YZr3N5 (space group Cm) by ML-r²SCAN => mean κ_lat at 300 K with no phonon–isotope scattering (r2SCAN phonon BTE) 9.1 W m-1 K-1
K3InAs2 (space group Ibam), temperature: 300 by ML-r2SCAN+rVV10 => mean κ_lat at 300 K with no phonon–isotope scattering (r2SCAN phonon BTE) 0.83 W m-1 K-1